Surrogate-model predictions

4H-SiC in P63mc, empty Si lattice site in the first coordination shell of the Sb-on-Si substitution by surrogate HSE06 (remark: shallow levels aren't counted) => transition level above valence band (0/-1) 1.89 eV